Estimated by a model fitted to DFT

formula; symmetry; system; method; remark; result
wurtzite AlN; P63mc; complex of a Mg dopant on an Al site and a Se dopant on a N site; surrogate HSE06 hybrid DFT; -; binding energy of the complex for (Mg(Al)–Se(N))^0 formed from Mg(Al)^-1 + Se(N)^+1 (positive means attraction) 0.78 eV
monoclinic HfO2; P21/c; complex of a Si dopant on a Hf site and the Co interstitial; ML-estimated HSE06 hybrid DFT; -; binding energy of the complex for (Si(Hf)–Co(i))^0 formed from Si(Hf)^0 + Co(i)^0 (positive means attraction) 1.24 eV
zinc-blende InP; F-43m; complex of a B dopant on an In site and a F dopant on a P site; ML-estimated HSE06 hybrid DFT; -; binding energy of the complex for (B(In)–F(P))^+2 formed from B(In)^0 + F(P)^+2 (positive means attraction) 0.69 eV
corundum (Al2O3); -; complex of a Fe dopant on an Al site and the Al vacancy; ML-predicted HSE06 hybrid DFT; shallow levels aren't counted; (-3/-4) CTL below the CBM 2.5 eV
2H-WS2; -; complex of an In dopant on a W site and the Cu interstitial; ML-HSE06 hybrid DFT; -; binding energy of the complex for (In(W)–Cu(i))^-1 formed from In(W)^-2 + Cu(i)^+1 (positive means attraction) 1.07 eV
m-ZrO2; -; complex of a Ta dopant on a Zr site and a W dopant on a Zr site; ML-HSE06 hybrid DFT; shallow levels aren't counted; (+3/+2) CTL above the VBM 2.82 eV
2H-MoS2; P63/mmc; interstitial Cl next to interstitial Cu; ML-estimated HSE06 hybrid DFT; shallow levels aren't counted; (+2/+1) CTL below the CBM 1.03 eV
zinc-blende Si0.5Ge0.5; -; complex of an In dopant on a Ge site and the Ge vacancy, an ordered alloy; ML-estimated HSE06 hybrid DFT; -; binding energy of the complex for (In(Ge)–V(Ge))^0 formed from In(Ge)^-1 + V(Ge)^0 + h⁺ (positive means attraction) 0.82 eV
alpha-quartz GeO2; -; complex of a Mg dopant on a Ge site and the Co interstitial; ML-estimated HSE06 hybrid DFT; -; binding energy of the complex for neutral pair from neutral constituents (positive means attraction) 5.92 eV
cubic GaP; -; complex of a Zn dopant on a Ga site and the Cr interstitial; estimated HSE06 hybrid DFT; -; binding energy of the complex for (Zn(Ga)–Cr(i))^+1 formed from Zn(Ga)^-1 + Cr(i)^+2 (positive means attraction) 1.06 eV
cubic GaAs; -; complex of a Fe dopant on a Ga site and a Fe dopant on a Ga site; ML-estimated HSE06 hybrid DFT; shallow levels aren't counted; acceptor ionization energy (0/-1) 0.6 eV
rutile TiO2; P42/mnm; complex of a N dopant on an O site and a Si dopant on a Ti site; ML-estimated HSE06 hybrid DFT; -; binding energy of the complex for neutral pair from neutral constituents (positive means attraction) 0.09 eV
ordered Hf0.5Zr0.5O2; Pc; complex of a C dopant on an O site and an In dopant on a Hf site, an ordered alloy; estimated HSE06 hybrid DFT; shallow levels aren't counted; (-1/-3) CTL above the VBM 3.32 eV
fcc Ag; Fm-3m; vacancy-assisted diffusion of substitutional Pt on Ag sites; ML-r2SCAN meta-GGA; -; migration barrier 0.88 eV
4H-SiC; P63mc; B on C's site next to S on Si's site; estimated HSE06 hybrid DFT; -; binding energy of the complex for Fermi level at the conduction band minimum (positive means attraction) 1 eV
NiSi2; Fm-3m; Zn migration by the vacancy mechanism, fluorite-type, on Si's site, paired with a vacancy of Si; ML-r2SCAN meta-GGA; -; migration barrier 1.76 eV